CdCl₆Mg₂ (P3̄1m, #162) | ML-r2SCAN+U+rVV10 | hole eff. mass: 2.63 m0
a-Ga₂O₃-In₂O₃-ZnO (molar ratio 31.5:29.8:38.7) | ML-r2SCAN+rVV10 (remark: a learned potential made the glass) | dens.: 5.98 g/cm³